# Estimates from a network trained on simulations for possibly hypothetical materials (not first-principles results)

Task: estimate the ML-HSE06 hybrid DFT result for O5Y2Zr (space group C2/m) (remark: without LO-TO splitting).
Answer: highest zone-center phonon 740 cm⁻¹

Task: estimate the ML-r2SCAN meta-GGA result for Al7Rh16Tm6 (space group Fm-3m).
Answer: formation energy -0.99 eV per atom